| crystal | symmetry | system | method | remark | result |
|---|---|---|---|---|---|
| film of AuSn on F-terminated diamond(100) | - | - | ML-r2SCAN with HSE06 band edges | this method failed a lab check | electron injection barrier 1.39 eV |
| CdY2O4 | Fd-3m, #227 | - | ML-DFT-HSE06 | - | high-frequency dielectric constant 3.66 |
| Sr10As2Se7 | P-1, #2 | (010)-oriented surface | ML-DFT-r2SCAN | - | VBM depth below vacuum 3.42 eV |
| Be5Tl4ZnTe2Se4 | I4/mmm | (101) surface | ML-r2SCAN+rVV10 | - | surface energy 0.41 J/m2 |
| Mg2InIrTeO8 | C2, #5 | (100)-oriented surface | ML-DFT-r2SCAN | - | VBM depth below vacuum 4.76 eV |
| amorphous Si0.7La0.27Mg0.03O1.16N0.45 | - | - | ML-DFT-r2SCAN | a learned potential made the glass | formation energy per atom -2.58 eV/atom |
| Ba2CaBi2 | P-3m1 | - | ML-r2SCAN+rVV10 | - | isotropic average of the lattice thermal conductivity tensor at room temperature without isotopic disorder (phonon Boltzmann equation, r2SCAN meta-GGA) 0.96 W/(m·K) |
| Co(0001) on LaScO3(100) (orthorhombic perovskite structure) | - | - | ML-r2SCAN+rVV10 with HSE06 band edges | - | electron injection barrier 2.24 eV |